A machine-learned model estimated all of the following values to approximate the stated functional; they are not calculations or measurements. Some random noise has been added.

This section concerns the Fe(110)/CuAl2-type Ni2B(101) interface after the addition of 13.4 atoms/nm² of Zr (remark: not checked against measurements), whose relaxed work of separation (impurity left on the energetically preferred surface) in estimated r2SCAN is 4.1 J/m2.
With the estimated HSE06 functional, the binding energy for a vacancy left by a missing S atom next to Sn substituting for Mo in monolayer MoS2 (remark: all defects neutral) works out to 1.93 eV.
Result for the vacancy-dopant cluster Bi3V in Ge (Fd-3m) after capturing one Hf atom in an interstitial position, estimated HSE06 level, attachment energy (one extra neutral interstitial joining a neutral cluster, positive if bound): about 1.5 eV.
The relaxed work of separation (impurity left on the energetically preferred surface) that estimated r2SCAN+rVV10 assigns to Ta(110) on YOF(0001) (rhombohedral oxyfluoride structure) with a sheet density of 8.1e14 H atoms per cm² between them (remark: this method failed a lab check: a work of adhesion's change between two substrates) is 0.6 J/m².
Next is the 1NN complex of a single Au interstitial with a single As atom replacing P in InP (F-43m) (remark: all defects neutral), where estimated HSE06 puts the pair binding energy at 0.12 eV.
Modelling a single Pd interstitial at the Ge(110) face beneath a layer of HfSi (FeB type) (remark: an idealized interface) with estimated r2SCAN, one finds that the interface segregation energy (referenced to the dopant inside the semiconductor, negative if the best interface site attracts it) is -2.18 eV.
The estimated HSE06 result for the pair dissociation energy (energy needed to split the neutral pair into isolated neutral defects) of the first-neighbour pair formed by one Co atom in place of a host Si atom and one Al atom in an interstitial position in SiGe is about 2.39 eV.
Estimated r2SCAN | the Ni_i defect at the buried interface of CoSi2 (fluorite type)-covered Ge(110) (remark: an idealized interface) | segregation energy (dopant energy at the best interface site minus that inside the semiconductor) | -1.3 eV
